Surrogate-model predictions

We ran ML-r²SCAN on monoclinic C4H10ClF2N in P21/c (remark: without LO-TO splitting) and found that its ω_max(Γ) is 3331 cm^-1.
We ran ML-r2SCAN+rVV10 on trigonal Ag2F(01-11)/monoclinic TaSe3(10-2) (remark: this method failed a lab check) and found that its W_sep is 0.61 J/m².
We ran ML-r2SCAN+rVV10 on Ba2CuNP in Cmc21 and found that its predicted energy band gap is 0.00 eV.
When a dilute N solute on Ga's site in Ga in P63/mmc is calculated with ML-r2SCAN+rVV10, the heat of solution ΔH_sol from the pure element is 2.13 eV.
We ran ML-r²SCAN on tetragonal LaMg4Al3 intermetallic in P4/mmm and found that its bulk modulus B_0 is 53 GPa.
When fcc Ag(111)/orthorhombic Tl2BeF4(100) is calculated with ML-r2SCAN+rVV10 (remark: this method failed a lab check), the W_sep is 0.45 J/m².
We ran ML-r²SCAN on the double perovskite Ca2ScNbO6 (111) surface and found that its VBM depth below vacuum is 6.30 eV.
When a MoCu electrode on Al2O3 is calculated with ML-r²SCAN (remark: a learned potential made the glass; this method failed a lab check), the effective work function is 3.99 eV.
When Ti2CrGe2 in P4/mbm is calculated with ML-r²SCAN, the predicted energy band gap is 0.00 eV.
We ran ML-r²SCAN on a dilute solid solution of copper in hexagonal Al in P63/mmc and found that its heat of solution ΔH_sol from the pure element is -0.01 eV.
We ran an ML model of a learned potential on amorphous Ta2O5/Al2O3-doped SiO2 (18 mol% Ta2O5 and 1.8 mol% Al2O3) and found that its density ρ is 3.62 g cm⁻³.
We ran ML-r²SCAN on the ruthenium–erbium anti-site defect pair in orthorhombic Er3AlCu3Ru intermetallic in Pmmn (charge: 0) and found that its energy cost of swapping two nearby atoms is 2.90 eV.
When tetragonal P2Pt4Se2S7 in P-4m2 is calculated with ML-r2SCAN+rVV10, the direction-averaged phonon thermal conductivity of the isotopically pure crystal at 300 K from the Boltzmann transport equation with r2SCAN is 14.1 W/mK.
We ran ML-r2SCAN+rVV10 on monoclinic lanthanum gadolinium gallium oxide LaGd7Ga8O24 in Cm and found that its average electron effective mass is 0.84 m_0.
When monoclinic rubidium mercury chloride RbHg5Cl11 in C2/m is calculated with ML-r2SCAN+rVV10, the effective hole mass is 3.4 m_0.
We ran ML-r²SCAN on hexagonal vanadium tantalum boride VTa2B6 in P6/mmm and found that its shear modulus G is 230 GPa.